* a-ZrO2/CoSr interface: ML-r²SCAN (remark: a learned potential made the glass; this method failed a lab check) EWF 3.54 eV
* K4SbAs3 in P-43m: ML-HSE06 with spin-orbit coupling where it matters, over all directions electron band mass 0.60 mₑ
* Mn4NiPd5 in C2/m: ML-r²SCAN (remark: without LO-TO splitting) highest Γ-point phonon frequency 238 cm-1
* Hf4AuHg(103) surface in P4/mmm: ML-r²SCAN E_surf 1.73 J/m²